According to ML-r2SCAN, Ba4GaGeN5 (P21/c, no. 14) has an effective hole mass for density of states calculations of 5 m_0.

According to ML-r²SCAN+rVV10, TlYGeSe3 (P21/m) has an effective hole mass for density of states calculations of 1.2 m_0.

According to ML-r²SCAN+rVV10, ordered Ba0.5Ca0.5S (C2/m, no. 12) has an effective hole mass for density of states calculations of 1.4 m_0.

According to ML-r2SCAN, KAg2O2H (I4mm, no. 107) has an effective hole mass for density of states calculations of 2.2 m_0.

According to ML-r²SCAN+rVV10, KTeOS2 (P21/m, no. 11) has an effective hole mass for density of states calculations of 2.1 m_0.

According to ML-r2SCAN, Cs4Na4TeW3O12 (I-4m2, no. 119) has an effective hole mass for density of states calculations of 16 m_0.

According to ML-r²SCAN+rVV10, C14H12O8SBa (P2/c, no. 13) has an effective hole mass for density of states calculations of 8 m_0.

At the ML-r²SCAN+rVV10 level, C22H30CaN4O14S2 (P-1) shows an effective hole mass for density of states calculations of 10 m_0.

At the ML-r²SCAN+U level, VKFrP6O18 (P1, no. 1) shows an effective hole mass for density of states calculations of 10 m_0.

At the ML-r²SCAN+rVV10 level, C17H16OPt (I-42d, no. 122) shows an effective hole mass for density of states calculations of 13 m_0.

According to ML-r2SCAN, scandium tantalate (ScTaO4) (P2/c, no. 13) has an effective hole mass for density of states calculations of 5 m_0.

According to ML-r2SCAN, Hf2AlInCo2S6 (Cmcm) has an effective hole mass for density of states calculations of 3.4 m_0.

At the ML-r2SCAN level, Ca2TiN2F2 (Pca21, no. 29) shows an effective hole mass for density of states calculations of 3.6 m_0.

At the ML-r²SCAN+U+rVV10 level, Ca5FeBr12 (C2/m) shows an effective hole mass for density of states calculations of 11 m_0.

According to ML-r2SCAN, Ag4Zn4(C2O4)3F6 (P21) has an effective hole mass for density of states calculations of 9 m_0.

According to ML-r²SCAN+rVV10, AlPo (P63/mmc) has an effective hole mass for density of states calculations of 0.6 m_0.

According to ML-r²SCAN+rVV10, C12H14As4 (Pmn21, no. 31) has an effective hole mass for density of states calculations of 5 m_0.

At the ML-r²SCAN+rVV10 level, Sr6Sb2AsP (P21/c, no. 14) shows an effective hole mass for density of states calculations of 2.4 m_0.

At the ML-r²SCAN+rVV10 level, CuLuBaS3 (Cmcm, no. 63) shows an effective hole mass for density of states calculations of 1.1 m_0.

According to ML-r2SCAN, Ni3V2O8 (R3, no. 146) has an effective hole mass for density of states calculations of 7 m_0.

At the ML-r2SCAN level, MnLa2O2Se2 (P2/m, no. 10) shows an effective hole mass for density of states calculations of 3.6 m_0.

According to ML-r²SCAN+rVV10, Rb3SbS4 (Pnma, no. 62) has an effective hole mass for density of states calculations of 5 m_0.

According to ML-r2SCAN, La3Ga5O12 (Ia-3d) has an effective hole mass for density of states calculations of 9 m_0.

According to ML-r²SCAN+rVV10, In2CdTl4CeNa2Cl14 (P21/c, no. 14) has an effective hole mass for density of states calculations of 4 m_0.